Machine-learning estimates, not calculations

When a NiSi2(110)/Pt(111) junction is calculated with ML-estimated r2SCAN+rVV10, the work of separation W_sep is 4.1 J/m^2.

When an Y2Ti2O7(110)/CsCl(110) junction is calculated with ML-estimated r2SCAN+rVV10, the work of separation W_sep is 0.5 J/m^2.